Machine-learning estimates, not calculations

Within ML-estimated r2SCAN+rVV10, monoclinic Ni₅Ge₃ (100)/trigonal BiPO₄ (101̄0) (remark: this method failed a lab check: work of separation) is found to have a work of separation W_sep of 1.31 J m⁻².